Rough figures, taken from calculations and perturbed at random

Mg at a site normally held by Zr and the Ti_Zr substitutional defect side by side in monoclinic ZrO2 was studied in approximate HSE06, where its binding energy (attraction positive) for Mg_Zr(0) + Ti_Zr(0) → Mg_Zr–Ti_Zr(0) equals -0.13 eV.